bilayer CoI2; ML-r2SCAN+rVV10 (remark: this method failed a lab check); work of separation: 0.217 J/m²
BL TaS4Br; ML-r2SCAN+rVV10 (remark: this method failed a lab check); work of separation: 0.254 J/m²
BL SiPSe; ML-r2SCAN+rVV10 (remark: this method failed a lab check); work of separation: 0.252 J/m²
bilayer Zn2In2S5; ML-r2SCAN+rVV10 (remark: this method failed a lab check); work of separation: 0.521 J/m²
BL VNi2Te3; ML-r2SCAN+rVV10 (remark: this method failed a lab check); work of separation: 0.357 J/m²
BL PdSeO3; ML-r2SCAN+rVV10 (remark: this method failed a lab check); work of separation: 0.408 J/m²
bilayer VAgAs2S6; ML-r2SCAN+rVV10 (remark: this method failed a lab check); work of separation: 0.288 J/m²
BL Ca(OH)2(H2O); ML-r2SCAN+rVV10 (remark: this method failed a lab check); work of separation: 0.580 J/m²